Surrogate-model predictions

Pca2₁ CoAsS(010)/P-4m2 Ga₂AsP(001) [zincblende (100)] interface | ML-r2SCAN+rVV10 | interface separation energy 1.1 J m⁻²
Pnma Ni2Ge(001) on R-3m Cs2O(0001) | ML-r2SCAN+rVV10 (remark: this method failed a lab check: work of separation) | interface separation energy 0.6 J m⁻²
P2₁/m ZrTe₃(10-1)/Fm-3m Au(100) interface | ML-r2SCAN+rVV10 | interface separation energy 1.2 J m⁻²
I4/mcm Mo₅Si₃(101)/Pnma NaMgF₃(001) interface | ML-r2SCAN+rVV10 (remark: this method failed a lab check: work of separation) | interface separation energy 0.8 J m⁻²
Ce(001) on HfO2(100) (polar orthorhombic hafnia structure) | ML-r2SCAN+rVV10 (remark: this method failed a lab check: a work of adhesion's change between two substrates) | work of interfacial separation per unit area 1.9 J m⁻²
I-4 Ni₃P(100)/Fm-3m PbS(100) interface | ML-r2SCAN+rVV10 (remark: this method failed a lab check: work of separation) | interface separation energy 1.6 J m⁻²
P6₃/mmc CuS(0001)/P6₃/mmc BN(0001) interface | ML-r2SCAN+rVV10 (remark: this method failed a lab check: work of separation) | interface separation energy 0.4 J m⁻²
Pa-3 SrN₂O₆(110)/Immm Sr₂PdO₃(001) interface | ML-r2SCAN+rVV10 | interface separation energy 0.5 J m⁻²
P6/mmm ZrB₂(10-11)/R-3m PdCoO₂(0001) interface | ML-r2SCAN+rVV10 | interface separation energy 4.8 J m⁻²
Pnma Ru2Si(001) on Pmmn Cu3Al(021) | ML-r2SCAN+rVV10 | interface separation energy 3.9 J m⁻²
Pnma Cr₃C(011)/Pnnm FeAs₂(010) interface | ML-r2SCAN+rVV10 (remark: this method failed a lab check: work of separation) | interface separation energy 3.2 J m⁻²
R-3 CaMgC₂O₆(10-14)/C2/m AlNbO₄(20-1) interface | ML-r2SCAN+rVV10 | interface separation energy 0.7 J m⁻²